A fitted model's guesses

* calcium thorium vanadium oxide (CaThV2O8) (space group I-4m2): ML-HSE estimated min. direct gap 4.61 eV
* Ag2SeS3 (space group Pnma): ML-HSE estimated min. direct gap 2.17 eV
* Cr5As2Se2O16 (space group P-1): ML-HSE estimated min. direct gap 3.52 eV
* NpSc2ClO8 (space group P-1): ML-HSE estimated min. direct gap 2.77 eV
* NaLiMn2F6 (space group R3): ML-HSE estimated min. direct gap 5.22 eV
* In2Ba4Zn5Sn29 (space group R3): ML-r²SCAN+rVV10 estimated min. direct gap 0.40 eV
* FeIn2GaAlTe6N (space group P6_3mc): ML-r²SCAN+U estimated min. direct gap 0.61 eV
* potassium sodium vanadium iodide (K2NaVI6) (space group Fm-3m): ML-HSE estimated min. direct gap 1.73 eV
* K2Se (space group Fm-3m): ML-HSE estimated min. direct gap 3.09 eV
* potassium cesium vanadium selenide (K2CsVSe4) (space group I-42m): ML-r²SCAN+rVV10 estimated min. direct gap 1.39 eV
* Th2Tl4CdGa2CuCl18 (space group P4_2nm): ML-r²SCAN+rVV10 estimated min. direct gap 2.21 eV
* CsTh2As2P (space group P3m1): ML-r²SCAN+rVV10 estimated min. direct gap 1.16 eV
* Ca2LaSbO6 (space group R-3): ML-HSE estimated min. direct gap 5.86 eV
* Sr3SiS4 (space group Pmmm): ML-r²SCAN+rVV10 estimated min. direct gap 1.54 eV
* magnesium zinc oxide (MgZn4O5) (space group P3m1): ML-HSE estimated min. direct gap 2.68 eV
* GeB2O4 (space group P4_122): ML-r²SCAN estimated min. direct gap 4.45 eV
* LiTaSiO5 (space group C2/c): ML-r²SCAN+U estimated min. direct gap 4.44 eV
* Ca2Cu6Ge3As4Se17 (space group Pm): ML-HSE estimated min. direct gap 1.25 eV
* potassium lanthanum scandium oxide (K3La2ScO6) (space group C2/m): ML-r²SCAN estimated min. direct gap 4.15 eV
* KLiCo2C8O8 (space group P-1): ML-r²SCAN estimated min. direct gap 3.10 eV
* Ag2Ca2SiO5 (space group Ama2): ML-r²SCAN estimated min. direct gap 1.69 eV
* rubidium beryllium protactinium oxide (Rb3Be2PaO6) (space group P-1): ML-HSE estimated min. direct gap 5.00 eV
* C8H5UO2 (space group P-1): ML-r²SCAN+rVV10 estimated min. direct gap 1.24 eV
* barium magnesium vanadium oxide (BaMg2V2O8) (space group R-3): ML-r²SCAN estimated min. direct gap 4.10 eV
* beryllium gallium carbide (BeGa2C2) (space group P6_3/mmc): ML-r²SCAN estimated min. direct gap 1.54 eV
* Ba3Be6Si4TeS20 (space group C2/m): ML-HSE estimated min. direct gap 2.55 eV
* Tm2Co(SO4)2(TeO3)2 (space group P-1): ML-r²SCAN+U (remark: 4f levels left out) estimated min. direct gap 3.74 eV
* DyYBi6I8O8 (space group P1): ML-r²SCAN+rVV10 (remark: 4f levels left out) estimated min. direct gap 2.28 eV
* barium gold iodide (Ba3AuI5) (space group Pnma): ML-HSE estimated min. direct gap 3.32 eV
* PuTi4Ag4Te12O24 (space group R3): ML-HSE estimated min. direct gap 1.16 eV
* Fr2O2H2CCl4 (space group Cmc2_1): ML-r²SCAN estimated min. direct gap 4.62 eV
* KMn4(PO4)3 (space group Pna2_1): ML-HSE estimated min. direct gap 4.70 eV